Rough figures, taken from calculations and perturbed at random

According to approximate HSE06, C on O's site next to La on Zr's site in m-ZrO2 has a ε(-1/-3) − E_V of 3.39 eV.
At the approximate HSE06 level, Mg replacing a Si atom in α-quartz SiO2 (remark: the host may rearrange around Mg_Si(0)) shows a ε(0/-1) referenced to the valence band edge of 2.56 eV.
At the approximate HSE06 level, a complex of a La_Hf substitution and a H interstitial in monoclinic HfO2 shows an energy of the 0/-2 transition above the valence band top of 3.86 eV.
According to approximate HSE06, the 1NN complex of one Mg atom in place of a host Ga atom with Ca occupying one Ga site in monoclinic Ga2O3 has a position of the 0/-1 level above the VBM of 0.54 eV.
At the approximate HSE06 level, Hf on Al's site next to a vacancy of O in alpha-Al2O3 [R-3c] shows a transition level above valence band (0/-1) of 6.51 eV.
At the approximate HSE06 level, the Hf-on-Y substitution and the Hf-on-Y substitution on neighbouring sites in bixbyite Y2O3 shows a +1/0 level, VBM-referenced of 5.08 eV.
At the approximate HSE06 level, strontium replacing a hafnium atom next to strontium on the hafnium site in HfZrO4 [Pc] (an ordered alloy) (remark: the host may rearrange around Sr_Hf–Sr_Hf(+1); a lower state of Sr_Hf–Sr_Hf(+1) may be missing; the host may rearrange around Sr_Hf–Sr_Hf(0)) shows a transition level above valence band (+1/0) of 0.62 eV.
At the approximate HSE06 level, the 1NN complex of interstitial H with one Ga atom in place of a host As atom in zinc-blende GaAs [F-43m] shows an energy of the 0/-1 transition above the valence band top of 0.59 eV.